# A fitted model's guesses for real and hypothetical materials

ML-r2SCAN with HSE06 band edges run on SnZnSiO5 (space group P1, triclinic), N incorporated on the O sublattice, optimal growth conditions for forming the defect (remark: further charges may be stable) finished: formation energy with Fermi level at valence band top (charge -1) = 5.23 eV
ML-r2SCAN with HSE06 band edges run on PrLiNa2S3 (space group R-3, rhombohedral), native S interstitial, optimal growth conditions for forming the defect (remark: further charges may be stable) finished: formation energy with Fermi level at valence band top (charge -1) = 4.08 eV